Estimates for ideal, clean interfaces

Within estimated r²SCAN+rVV10, TiB2(10-11) on In4Sn3O12(001) (remark: this method failed a lab check: work of separation) is found to have a work of separation of 2.85 J m⁻².
TmAu(100) on Po(100) was studied in estimated r²SCAN+rVV10, where its work of separation equals 2.25 J m⁻².
Within estimated r²SCAN+rVV10, LaZn5(11-21) on SrTl(111) is found to have a work of separation of 1.64 J m⁻².
Ti(10-10) on Zr5Te4(110) was studied in estimated r²SCAN+rVV10, where its work of separation equals 2.29 J m⁻².
Within estimated r²SCAN+rVV10, Nb3Au(100) on TaN(10-10) [P-62m] is found to have a work of separation of 5.07 J m⁻².
Nb3B2(111) on Cu3Au(111) was studied in estimated r²SCAN+rVV10, where its work of separation equals 3.66 J m⁻².
ZrMo2(111) on YAg(111) was studied in estimated r²SCAN+rVV10, where its work of separation equals 3.9 J m⁻².
P63/mmc Co(10-11) on Fm-3m VN(100) was studied in estimated r²SCAN+rVV10, where its work of separation equals 2.95 J m⁻².